Surrogate-model predictions

Q: What does ML-predicted HSE06 give for the 1NN complex of a single As atom replacing Ga with Ca on the Ga sublattice in wurtzite GaN?
A: The neutral binding energy is 2.73 eV.

Task: estimate the surrogate r2SCAN result for Sr interstitial in the +2 charge state in 4H-SiC.
Answer: hopping barrier for long-range diffusion 2.45 eV

Q: What does ML-HSE06 give for phosphorus in place of one aluminum atom beside indium substituting for aluminum in α-Al2O3?
A: The binding energy, neutral complex from neutral partners is 0.31 eV.

Q: What does ML-predicted HSE06 give for P on Si's site next to S on O's site in alpha-quartz SiO2 (P3221) (remark: shallow levels aren't counted)?
A: The +1/-1 charge-state transition energy above the VBM is 5.55 eV.

Q: What does ML-estimated HSE06 give for the nearest-neighbour configuration of a single F atom replacing P and a single S atom replacing P in zinc-blende InP?
A: The binding energy (positive if they attract) (Fermi level at mid-gap) is -0.12 eV.

Q: What does ML-predicted r2SCAN give for Sb(Zn) diffusing via V(Zn), q = +1 in ZnTe (zinc-blende)?
A: The rate-limiting migration barrier is 1.69 eV.

Task: estimate the estimated HSE06 result for Ga on Ge's site next to O on Ge's site in germanium.
Answer: stabilization energy of the pair in Ga_Ge(-1) + O_Ge(0) → Ga_Ge–O_Ge(-1) 0.73 eV

Task: estimate the ML-predicted HSE06 result for the La_Hf-Mn_Hf pair in monoclinic HfO2 (remark: shallow levels aren't counted).
Answer: ε(+2/+1) above the valence band maximum 0.31 eV

Q: What does ML-predicted HSE06 give for the Ge-on-Hf substitution paired with Ta substituting for Zr at nearest-neighbour distance in Hf0.5Zr0.5O2 in hafnia's polar orthorhombic form, with Hf and Zr in alternate (001) planes?
A: The binding energy of the complex formed via Ge_Hf(-2) + Ta_Zr(-1) → Ge_Hf–Ta_Zr(-3) is 0.01 eV.

Task: estimate the ML-estimated r2SCAN result for S on O moving with a neighbouring V_O in the +2 charge state in tetragonal ZrO2.
Answer: long-range migration barrier 1.58 eV

Task: estimate the surrogate HSE06 result for a C atom occupying a N site beside an As atom occupying a N site in w-AlN.
Answer: binding energy (positive if they attract) (As_N(+1) + C_N(+1) → As_N–C_N(+2)) 1.78 eV

Task: estimate the ML-estimated HSE06 result for a complex of a S_Si substitution and substitutional Sn on the Ge sublattice in SiGe, ordered as zinc blende (the real alloy is random).
Answer: neutral-state association energy 0.32 eV